Predictions of a model fitted to DFT for possibly hypothetical materials.

When the (1 0 0) facet of CaRh2Bi2 (P2_1/m) is calculated with ML-DFT (r2SCAN), the adsorption energy of O by r2SCAN is -0.28 eV.
When the (0 0 1) facet of Mg3Ru (Pmmn) is calculated with ML-RPBE, the adsorption energy of H by RPBE is -0.39 eV.
We ran ML-DFT (r2SCAN) on the (010) surface of K2NaRh6S12 (Pmn21) and found that its adsorption energy of H by r2SCAN is -0.46 eV.
We ran ML-RPBE on the (010) surface of Sr2LaCo3O8 (Pbcm) and found that its adsorption energy of H by RPBE is -1.30 eV.
We ran ML-BEEF-vdW, on RPBE's structures on the (111) surface of Pd6PtIr (Fm-3m) and found that its adsorption energy of H by BEEF-vdW is -0.52 eV.
We ran ML-DFT (r2SCAN) on the (001) surface of V12Rh57Ir3B (Cm) and found that its adsorption energy of O by r2SCAN is -0.29 eV.
When the (1 0 1) facet of HoAl5GaReMo (Pnma) is calculated with an ML model of the study of adsorption in HSE06+D4 (starting from r²SCAN's structures), the adsorption energy of H by HSE06+D4 is -0.94 eV.
We ran an ML model of the study of adsorption in HSE06+D4 (starting from r²SCAN's structures) on the (10-10) surface of Rb3GaAu6Se5 (P31m) and found that its adsorption energy of OH by HSE06+D4 is 0.64 eV.
We ran ML-BEEF-vdW, on RPBE's structures on the (001) surface of Y2MgSb4 (P-4m2) and found that its adsorption energy of H by BEEF-vdW is 0.06 eV.
When the (1 0 3) facet of Mg3WPd12 (P4/mmm) is calculated with ML-DFT (r2SCAN), the adsorption energy of H by r2SCAN is -0.74 eV.
When the (1 0 2) facet of Cu2CoGa (P4/mmm) is calculated with ML-RPBE, the adsorption energy of C by RPBE is 2.70 eV.
When the (201) surface of Ba2SnO3 (Pnma) is calculated with ML-RPBE, the adsorption energy of CH3 by RPBE is 1.16 eV.